Rough figures, taken from calculations and perturbed at random

- wurtzite AlN (P63mc), C on N's site next to S on N's site: approximate hybrid DFT (HSE06) transition level above valence band (+2/+1) 0.46 eV